Surrogate-model predictions

| Compound | Functional | Remark | Result |
|---|---|---|---|
| Al(100)/Pd3Sn(111) interface | surrogate r2SCAN+rVV10 | - | work per unit area to separate the interface into two free surfaces 3.06 J/m² |
| Fm-3m CoSi2(110) on I4/mcm TiSb2(101) | surrogate r2SCAN+rVV10 | - | work per unit area to separate the interface into two free surfaces 2.21 J/m² |
| Pd(100)/MgSe2(100) interface | surrogate r2SCAN+rVV10 | this method failed a lab check: work of separation | work per unit area to separate the interface into two free surfaces 1.97 J/m² |
| CdO(100)/Y6WO12(01-12) interface | surrogate r2SCAN+rVV10 | - | work per unit area to separate the interface into two free surfaces 1.09 J/m² |
| Gd2BiO2(103)/CaMg2N2(0001) interface | surrogate r2SCAN+rVV10 | this method failed a lab check: work of separation | work per unit area to separate the interface into two free surfaces 0.86 J/m² |
| Fm-3m Ir(110) on Cmcm BaPd(010) | surrogate r2SCAN+rVV10 | - | work per unit area to separate the interface into two free surfaces 2.41 J/m² |
| NiAl(110)/Bi2Al4O9(010) interface | surrogate r2SCAN+rVV10 | this method failed a lab check: work of separation | work per unit area to separate the interface into two free surfaces 0.8 J/m² |
| Ti5Si4(001)/LaP(100) interface | surrogate r2SCAN+rVV10 | this method failed a lab check: work of separation | work per unit area to separate the interface into two free surfaces 1.75 J/m² |
| Al3Sc(111) in contact with HfO2(110) (polar orthorhombic hafnia structure) | surrogate r2SCAN+rVV10 | this method failed a lab check: a work of adhesion's change between two substrates | reversible work per unit area to separate the interface into two free surfaces 1.5 J/m² |
| Ba(110) on Ti-ended PbTiO3(100) (tetragonal perovskite structure) | surrogate r2SCAN+rVV10 | this method failed a lab check: a work of adhesion's change between two substrates | reversible work per unit area to separate the interface into two free surfaces 2 J/m² |
| Ir(110)/NbGe2(10-11) interface | surrogate r2SCAN+rVV10 | - | work per unit area to separate the interface into two free surfaces 4.61 J/m² |
| AcH2(110)/Zr5Te6(11-20) interface | surrogate r2SCAN+rVV10 | - | work per unit area to separate the interface into two free surfaces 1.26 J/m² |
| Pm-3m ErMg(111) on Fm-3m HgPo(100) | surrogate r2SCAN+rVV10 | - | work per unit area to separate the interface into two free surfaces 2.75 J/m² |
| CaO(100)/RbF(100) interface | surrogate r2SCAN+rVV10 | - | work per unit area to separate the interface into two free surfaces 0.33 J/m² |
| LuRh2(110)/Bi2Ir2O7(110) interface | surrogate r2SCAN+rVV10 | - | work per unit area to separate the interface into two free surfaces 3.91 J/m² |
| Cu3Al(001)/CoSn(10-10) interface | surrogate r2SCAN+rVV10 | - | work per unit area to separate the interface into two free surfaces 3.38 J/m² |